Estimated by a model fitted to DFT

With estimated r2SCAN+rVV10, we obtain for P6/mmm ZrB2(11-20) on Fm-3m LiCl(100) (remark: this method failed a lab check: work of separation) a work of separation of 0.96 J/m².

With estimated r2SCAN+rVV10, we obtain for a Pnma NiGe(001)/Pm-3m TiTc(100) junction a work of separation of 4.19 J/m².

With estimated r2SCAN+rVV10, we obtain for a Pnma CsPbBr₃(010)/I-42m Cu₂CdSnTe₄(101) junction a work of separation of 0.41 J/m².

Calculations on Mo(110) on Nb₂C(01−11) with estimated r2SCAN+rVV10 (remark: this method has passed no lab check, and failed one on pairs that react) yield a work of separation of 4.45 J/m².